| compound | space group | case | functional | result |
|---|---|---|---|---|
| α-elemental chromium | - | (1 1 0) facet | ML-RPBE | RPBE ΔE_ads(*C) 1.3 eV |
| Sc3ZrO | Cm | (1 0 0) facet | ML-RPBE | RPBE ΔE_ads(*H) -1.1 eV |
| Mg5Pd4Zn | P4/mmm | (112) surface | an ML model of the study of adsorption in HSE06+D4 (starting from r²SCAN+rVV10's structures) | ΔE_O* (HSE06+D4) -0.8 eV |
| BiLuSe3 | Pnma | (0 0 1) facet | ML-RPBE | RPBE ΔE_ads(*H) 1.2 eV |
| C11H9NO2Se | R3 | (11-20) facet | an ML model of the study of adsorption in HSE06 (starting from r²SCAN's structures) | adsorption energy E_ads of H2O calculated with the HSE06 hybrid functional -0.5 eV |
| Sr3HfP2Te2 | Cmmm | (021) surface | ML-RPBE | ΔE_COOH* (RPBE) -0.4 eV |
| LaN11Zn | C2/m | (0 1 0) facet | an ML model of the study of adsorption in HSE06+D4 (starting from r²SCAN's structures) | CO adsorption energy (HSE06+D4) -0.3 eV |
| Zn5SnP | P4/mmm | (1 1 1) facet | ML-RPBE | RPBE ΔE_ads(*H) 0.1 eV |
| PaGe4Ir7O28 | Pnna | (1 0 1) facet | ML-r2SCAN meta-GGA | ΔE_ads(NH3) at the r²SCAN level -2.0 eV |
| Lu2Cu2In | P4/mbm | (2 2 1) facet | ML-r2SCAN meta-GGA | ΔE_ads(NH3) at the r²SCAN level -1.1 eV |
| chromium monoboride | I4_1/amd | (1 1 2) facet | ML-r2SCAN meta-GGA | E_ad of O using r²SCAN -1.0 eV |
| BaZnInAg2 | P2_1/c | (0 0 1) facet | an ML model of the study of adsorption in HSE06 (starting from r²SCAN's structures) | H adsorption energy (HSE06) -0.1 eV |
| RhIr5 | P4/mmm | (1 0 3) facet | ML-BEEF-vdW, on RPBE's structures | adsorption energy ΔE_Cl calculated with the BEEF-vdW functional -0.9 eV |
| K6Ba6In5AlP12 | P2_12_12 | (1 0 0) facet | an ML model of the study of adsorption in HSE06 (starting from r²SCAN's structures) | O adsorption energy (HSE06) -0.1 eV |
| Ga2Hg10AgAu11 | P4/mmm | (0 0 1) facet | an ML model of the study of adsorption in HSE06+D4 (starting from r²SCAN's structures) | OH adsorption energy (HSE06+D4) 0.9 eV |
| HfPdPtCu | I-4m2 | (1 0 0) facet | an ML model of the study of adsorption in HSE06+D4 (starting from r²SCAN's structures) | CO adsorption energy (HSE06+D4) -1.6 eV |
| AlAu3 | I4/mmm | (1 1 2) facet | ML-RPBE | RPBE ΔE_ads(*N) 1.0 eV |
| BaSeO3 | R-3c | (11-20) surface | ML-RPBE | RPBE ΔE_ads(*Cl) 0.5 eV |
| Mn3CrO6 | Ia-3 | (111) surface | an ML model of the study of adsorption in HSE06+D4 (starting from r²SCAN's structures) | ΔE_H* (HSE06+D4) -1.1 eV |
| Co2Ru9 | Cmcm | (0 1 0) facet | ML-RPBE | RPBE ΔE_ads(*H) -0.4 eV |
| Ni11OsGa4 | P1 | (0 1 0) facet | an ML model of the study of adsorption in HSE06+D4 (starting from r²SCAN's structures) | ΔE_H* (HSE06+D4) -0.9 eV |
| In2Ga2S3 | I4/mmm | (2 1 3) facet | ML-RPBE | RPBE ΔE_ads(*O) 0.6 eV |
| TiRu3 | Pm-3m | (1 1 0) facet | ML-RPBE | RPBE ΔE_ads(*H) -0.6 eV |
| Ga5Zn | Cmmm | (0 1 0) facet | ML-RPBE | RPBE ΔE_ads(*H) 0.5 eV |
| Co6AuGe | C2/m | (0 0 1) facet | ML-r2SCAN meta-GGA | ΔE_ads(CH3) at the r²SCAN level 0.7 eV |
| Rh2ZnAl | P4/mmm | (1 1 2) facet | ML-RPBE | ΔE_OH* (RPBE) -0.2 eV |
| TaBePt | P-6m2 | (0001) facet | ML-BEEF-vdW, on RPBE's structures | adsorption energy ΔE_H calculated with the BEEF-vdW functional -0.6 eV |
| Hf2V2CuPd4Au | Pnma | (0 0 1) facet | an ML model of the study of adsorption in HSE06+D4 (starting from r²SCAN+rVV10's structures) | CO adsorption energy (HSE06+D4) -1.5 eV |
| Ca2Sb | P-3m1 | (0001) surface | ML-RPBE | RPBE ΔE_ads(*H) -0.7 eV |
| Mg6ZnHgTe8 | P-43m | (1 1 0) facet | an ML model of the study of adsorption in HSE06 (starting from r²SCAN+rVV10's structures) | S adsorption energy (HSE06) 0.0 eV |
| Ti2Nb3Co13Te2 | P-4m2 | (0 0 1) facet | ML-BEEF-vdW, on RPBE's structures | adsorption energy ΔE_H calculated with the BEEF-vdW functional 0.0 eV |
| V6CoSi | Pm-3 | (110) surface | ML-r2SCAN meta-GGA | E_ad of H using r²SCAN -1.1 eV |